{"compound": "MgGe2Se5", "space_group": "C2", "method": "ML-r²SCAN", "effective mass of the electron polaron [m_0]": 0.401}